Estimates, from a fitted model

# ML-estimated Debye temperature [kelvins]; ML-estimated room-temperature thermal conductivity [W/(m K)]
Gd3MoO7 398, 1.4
tetragonal Ba₂As₂V₃Ge₂ (#139) 280, 3.0
NbSe1.34Te0.66 193, 3.8
ScAl2Ni 501, 37
Hf₂SiNi 339, 14
orthorhombic Mn₂S₇ (#61) 310, 3.2
ScZnSb2Ni2 307, 18
Au0.2Pt0.8Te2 199, 3.2
Fe₀.₈Co₀.₂Se₀.₉₆₃ 212, 2.2
Gd₄Co₂Mg₀.₉₃₁₂Cd₀.₀₃₈₈Ge₄ 296, 2.6
NbNi2Ir 392, 44
CoGdB₂ 469, 15
Sn₃BeCs₂Se₈ 152, 0.54
cubic Si₁₇S₁₅ (#221) 440, 22
Cd2Ge 231, 12
HfP1.4Zn0.6 357, 10